| Crystal | Method | Remark | W_sep [J/m²] |
|---|---|---|---|
| bcc Li(110)/cubic LaN(100) | ML-r2SCAN+rVV10 | this method failed a lab check | 1.13 |
| R-3c LaAlO3(11-20) on Pn-3m Cu2O(111) | ML-r2SCAN+rVV10 | this method failed a lab check | 1.52 |
| orthorhombic Fe3C(010)/cubic TaN(100), fit 2 | ML-r2SCAN+rVV10 | this method failed a lab check | 3.57 |
| cubic Xe(111)/cubic Li2AgSb(110) | ML-r2SCAN+rVV10 | this method failed a lab check | 0.17 |
| cubic Y2O3(110)/cubic SrTiO3(110), fit 2 | ML-r2SCAN+rVV10 | this method failed a lab check | 1.41 |
| tetragonal CaHI(001)/kesterite Cu2ZnSnS4(100) | ML-r2SCAN+rVV10 | this method failed a lab check | 0.15 |
| Im-3m Li(111) on R-3c TeO3(01-12), fit 2 | ML-r2SCAN+rVV10 | this method failed a lab check | 6.11 |
| hexagonal TaSi2(0001)/SiC(110) (F-43m) | ML-r2SCAN+rVV10 | this method failed a lab check | 3.42 |